Estimated by a model fitted to DFT

When AlN(10-10) (P6_3mc) on CaMoO4(101) (I4_1/a) is calculated with surrogate r2SCAN+rVV10, the work of separation is 1.38 J/m².
When IrSb3(110) (Im-3) on Cu3VS4(110) (P-43m) is calculated with surrogate r2SCAN+rVV10, the work of separation is 1.18 J/m².
We ran surrogate r2SCAN+rVV10 on TaRu(110) (P4/mmm) on SrSe(100) (Fm-3m) (remark: this method failed a lab check: work of separation) and found that its work of separation is 1.43 J/m².
We ran surrogate r2SCAN+rVV10 on NiFe2O4(100) (Imma) [spinel (110)] on PbS(110) (Fm-3m) and found that its work of separation is 0.9 J/m².
We ran surrogate r2SCAN+rVV10 on ScNiBi(110) (F-43m) on CdSnAs2(110) (I-42d) and found that its work of separation is 1.88 J/m².
We ran surrogate r2SCAN+rVV10 on Cmcm LaRh(010) on Pm-3m HfIr3(100) and found that its work of separation is 3.99 J/m².
We ran surrogate r2SCAN+rVV10 on Pnma TiSi(210) on I-43d Cu15Si4(100) and found that its work of separation is 2.63 J/m².
We ran surrogate r2SCAN+rVV10 on Cu(111) deposited on Ga-terminated Ti2GaC(0001) (remark: this method has passed no lab check, and failed one on pairs that react) and found that its work of separation is 3.08 J/m².
When IrO2(101) (P4_2/mnm) on NiGe(001) (Pnma) is calculated with surrogate r2SCAN+rVV10, the work of separation is 2.05 J/m².
When Re(10-10) (P6_3/mmc) on TaN(10-10) (P-6m2) is calculated with surrogate r2SCAN+rVV10, the work of separation is 3.65 J/m².
We ran surrogate r2SCAN+rVV10 on Pm-3m LuMg(100) on I-43d Y2C3(100) and found that its work of separation is 2.62 J/m².
When F-43m GaSb(110) on Fddd Sc2S3(001) is calculated with surrogate r2SCAN+rVV10, the work of separation is 0.41 J/m².